Properties predicted by machine learning for real and hypothetical materials

Within ML-r²SCAN+rVV10, a CeO₂(111) [Fm3̄m]/C(100) [Fd3̄m] junction is found to have an interface dipole of -1.30 eV. Within ML-r²SCAN+rVV10, a Ni₃S₂(011̄2) [R32]/TiZrO₄(101) [P1̄] [baddeleyite (-101)] junction, lattice match 2 is found to have an interface dipole of 0.30 eV. Within ML-r²SCAN+rVV10, P6/mmm VB2(10-12) on I-42d CuBS2(103) is found to have an interface dipole of -1.00 eV. Within ML-r²SCAN+rVV10, a BaSnF₆(011̄2) [R3̄]/Ge(100) [Fd3̄m] junction is found to have an interface dipole of -0.15 eV. a ZrIr₃(110) [Pm3̄m]/ZrSe₃(001) [P2₁/m] junction was studied in ML-r²SCAN+rVV10, where its interface dipole equals -0.23 eV. Within ML-r²SCAN+rVV10, P42/mnm MgF2(110) on P63/mmc SrIn2P2(0001) is found to have an interface dipole of 0.03 eV. an InN(112̄0) [P6₃mc]/PtS(101) [P4₂/mmc] junction was studied in ML-r²SCAN+rVV10, where its interface dipole equals -0.65 eV. P63mc AlN(11-20) on P63/mmc WSe2(0001) was studied in ML-r²SCAN+rVV10, where its interface dipole equals 0.30 eV. Within ML-r²SCAN+rVV10, Cmcm NaAlF4(010) on P-43m Cu3NbSe4(110) is found to have an interface dipole of -0.94 eV. Within ML-r²SCAN+rVV10, Pm-3m TbMg(110) on Pm-3m K3AuO(110) is found to have an interface dipole of 2.61 eV. Within ML-r²SCAN+rVV10, a V₃S(100) [I4̄2m]/AlAs(111)A [F4̄3m] junction is found to have an interface dipole of -0.61 eV. Fm-3m Xe(100) on P43212 ZnP2(001) was studied in ML-r²SCAN+rVV10, where its interface dipole equals -0.39 eV. Pnma TiSi(210) on Fm-3m CaS(100) was studied in ML-r²SCAN+rVV10, where its interface dipole equals 1.28 eV. a ScF₃(110) [Pm3̄m]/AcCl₃(101̄0) [P6₃/m] junction was studied in ML-r²SCAN+rVV10, where its interface dipole equals 1.21 eV. Within ML-r²SCAN+rVV10, a SrZrO₃(101) [Pnma]/SrO(100) [Fm3̄m] junction is found to have an interface dipole of 1.70 eV. Within ML-r²SCAN+rVV10, a ZnSe(110) [F4̄3m]/Ca₂Nb₂O₇(110) [Fd3̄m] junction is found to have an interface dipole of 1.24 eV. a ScNbO₄(110) [P2/c]/BAs(100) [F4̄3m] junction was studied in ML-r²SCAN+rVV10, where its interface dipole equals -1.52 eV. Fd-3m Ti2C(100) on Fd-3m Ge(100) was studied in ML-r²SCAN+rVV10, where its interface dipole equals -0.56 eV. Within ML-r²SCAN+rVV10, a Ba₅Sb₄(001) [Cmce]/AlN(101̄0) [P6₃mc] junction is found to have an interface dipole of -1.67 eV. Fm-3m LiF(100) on Cmcm InI(010) was studied in ML-r²SCAN+rVV10, where its interface dipole equals -0.34 eV. a Ca₄P₂O(101) [I4/mmm]/Mg₂Sn(111) [Fm3̄m] junction was studied in ML-r²SCAN+rVV10, where its interface dipole equals -1.35 eV. a ZnGa₂Se₄(100) [I4̄]/CaZnF₄(001) [I4₁/a] junction was studied in ML-r²SCAN+rVV10, where its interface dipole equals 0.17 eV. a RuSe₂(100) [Pa3̄]/LiI(100) [Fm3̄m] junction was studied in ML-r²SCAN+rVV10, where its interface dipole equals 0.75 eV. Pbca HfO2(010) on Pnma CaTa2O6(100) was studied in ML-r²SCAN+rVV10, where its interface dipole equals 0.63 eV. Within ML-r²SCAN+rVV10, a NbPd₃(001) [I4/mmm]/Bi₂In₄S₉(100) [P2₁/m] junction is found to have an interface dipole of -0.26 eV. Within ML-r²SCAN+rVV10, P6/mmm ScB2(11-20) on Fd-3m Si(100) is found to have an interface dipole of -1.10 eV. Within ML-r²SCAN+rVV10, a TiSi(210) [Pnma]/TiO₂(101) [P4₂/mnm] junction is found to have an interface dipole of -0.20 eV. P4/mmm NbRu(110) on F-43m ZnS(110) was studied in ML-r²SCAN+rVV10, where its interface dipole equals 0.17 eV. Within ML-r²SCAN+rVV10, a GeO₂(101̄1) [P3₁21]/Bi₂GeTe₄(0001) [R3̄m] junction is found to have an interface dipole of 1.84 eV. a LaSeF(101̄0) [P6₃/mmc]/Ho₂O₃(110) [Ia3̄] junction was studied in ML-r²SCAN+rVV10, where its interface dipole equals 0.98 eV. Within ML-r²SCAN+rVV10, a FeSi(110) [P2₁3]/CrN(100) [Fm3̄m] junction is found to have an interface dipole of 1.51 eV. Within ML-r²SCAN+rVV10, P21/c As2Se3(010) on Pnma Sb2S3(100) is found to have an interface dipole of -0.02 eV.